Machine-learning estimates, not calculations

compound, method, remark, ideal work of separation [J/m²]
tetragonal Ba3SiO5(001) covered by tetragonal YB4(001), ML-r²SCAN+rVV10, this method failed a lab check: work of separation, 2.22
defect chalcopyrite ZnAl2Se4(100) covered by cubic CaS(100), ML-r²SCAN+rVV10, -, 0.25
Im-3m W(110) on R-3m KErS2(10-14), ML-r²SCAN+rVV10, this method failed a lab check: work of separation, 1.38
tetragonal InGaP2(100) [zincblende (110)] covered by monoclinic LaTaO4(100), ML-r²SCAN+rVV10, -, 0.94
hexagonal Ta4AlC3(0001) covered by trigonal Sb2Te(0001), ML-r²SCAN+rVV10, -, 1.83
Fd-3m TiW(111) [bcc (111)] on Cmcm YSi(001), ML-r²SCAN+rVV10, -, 3.04
P63/mmc Tl(0001) on P42/mnm IrO2(110), ML-r²SCAN+rVV10, -, 1.76
P-3m1 Sc2C(01-11) on Pm-3m PrMg(110), ML-r²SCAN+rVV10, -, 1.84
P42/nmc ZrO2(001) on R-3c PrAlO3(01-12), ML-r²SCAN+rVV10, -, 2.03
cubic antiperovskite Sr3BiN(100) covered by cubic PdCu3(100), ML-r²SCAN+rVV10, this method failed a lab check: work of separation, 1.36
tetragonal ZnGeP2(100) covered by cubic MgS(100), ML-r²SCAN+rVV10, -, 0.82
hexagonal Pt2Si3(0001) covered by hexagonal close-packed Os(0001), ML-r²SCAN+rVV10, -, 3.39
cubic ZnSe(110) covered by hexagonal Sc5Si3(10-10), ML-r²SCAN+rVV10, this method failed a lab check: work of separation, 1.89
hexagonal Ti(10-10) covered by CuAu-type NbIr(101), ML-r²SCAN+rVV10, -, 4.69
hexagonal NbSi2(10-10) covered by orthorhombic FeAl6(111), ML-r²SCAN+rVV10, -, 2.91
hexagonal Ru7B3(0001) covered by Mn5Si3-type Ti5Si3(0001), ML-r²SCAN+rVV10, -, 5.32
orthorhombic CaTiO3(010) covered by anticotunnite Cs2S(001), ML-r²SCAN+rVV10, -, 0.6
orthorhombic perovskite GdGaO3(110) covered by orthorhombic Ca2Ge(001), ML-r²SCAN+rVV10, -, 1.22
Fd-3m Y2Ti2O7(100) on Fm-3m RbI(100), ML-r²SCAN+rVV10, -, 0.6
body-centered cubic Nb(110) covered by rhombohedral Ti8C5(01-15), ML-r²SCAN+rVV10, -, 3.75
Sc(0001) bonded to WSi-terminated W5Si3-type W5Si3(110), ML-r²SCAN+rVV10, "this method has passed no lab check, and failed one on pairs that react", 3.98
Ir(001) on BaSO4(100) (baryte structure), ML-r²SCAN+rVV10, this method failed a lab check: a work of adhesion's change between two substrates, 0.7
CuAu(101) bonded to O-terminated delafossite-type PdCoO2(0001), ML-r²SCAN+rVV10, "this method has passed no lab check, and failed one on pairs that react", 2.68
Hf(0001) bonded to scheelite-type CaWO4(112), ML-r²SCAN+rVV10, this method failed a lab check: a work of adhesion's change between two substrates, 1.96